Neural-network predictions for real and hypothetical materials (not calculations).

ML-DFT-r2SCAN run on amorphous Hf53La47 oxide (remark: a learned potential made the glass) finished: static dielectric constant = 22.2
ML-DFT-r2SCAN run on amorphous Hf0.91Sr0.09Ox (remark: a learned potential made the glass) finished: static dielectric constant = 18.3
ML-DFT-r2SCAN run on amorphous Hf0.68Y0.2Zr0.12Ox (remark: a learned potential made the glass) finished: static dielectric constant = 19.9
ML-DFT-r2SCAN run on amorphous Ti75Zr25 oxide (remark: a learned potential made the glass) finished: static dielectric constant = 29.6
ML-DFT-r2SCAN run on amorphous Se0.48Sb0.26Ge0.13Te0.13 (remark: a learned potential made the glass) finished: static dielectric constant = 20.5
ML-DFT-r2SCAN run on amorphous Hf0.69Ta0.27Zr0.04Ox (remark: a learned potential made the glass) finished: static dielectric constant = 19.3
ML-DFT-r2SCAN run on amorphous Ta0.75Hf0.25Ox (remark: a learned potential made the glass) finished: static dielectric constant = 18.3
ML-DFT-r2SCAN run on amorphous Sb0.55Se0.32Ge0.13 (remark: a learned potential made the glass) finished: static dielectric constant = 34.6
ML-DFT-r2SCAN run on amorphous As42Ge6S52 (remark: a learned potential made the glass) finished: static dielectric constant = 9.0
ML-DFT-r2SCAN run on amorphous Y86Zn14 oxide (remark: a learned potential made the glass) finished: static dielectric constant = 18.1
ML-DFT-r2SCAN run on amorphous AlLuLaOx (Al:Lu:La = 69:26:5) (remark: a learned potential made the glass) finished: static dielectric constant = 11.0
ML-DFT-r2SCAN run on amorphous SiCNH (atomic ratio Si:C:N:H = 70:8:16:6, 2.494 g/cc) (remark: a learned potential made the glass) finished: static dielectric constant = 15.7
ML-DFT-r2SCAN run on amorphous B34Si22N15C29 at 2.394 g/cm³ (remark: a learned potential made the glass) finished: static dielectric constant = 11.7
ML-DFT-r2SCAN run on amorphous Zn62Al22W16 oxide (remark: a learned potential made the glass) finished: static dielectric constant = 12.2
ML-DFT-r2SCAN run on amorphous Ni oxynitride with 50% N (remark: a learned potential made the glass) finished: static dielectric constant = 15.2
ML-DFT-r2SCAN run on amorphous As29Ge19B52 (remark: a learned potential made the glass) finished: static dielectric constant = 16.3